{"compound": "Be2Si2SbAs3", "space_group": "P1", "system": "interstitial Be, in the growth that favours it most", "method": "ML-r2SCAN+rVV10 with HSE06 band edges", "remark": "further charges may be stable", "defect formation energy with EF halfway between the VBM and CBM [eV]": 2.7}